- Cu2CdGeSe4(001)/BaAgP(0001) heterointerface: ML-r²SCAN+rVV10 with HSE06 band edges valence band offset of Cu2CdGeSe4 with respect to BaAgP -1.09 eV
- Bi3SmO6 (Pa-3): ML-r²SCAN bulk modulus B 58 GPa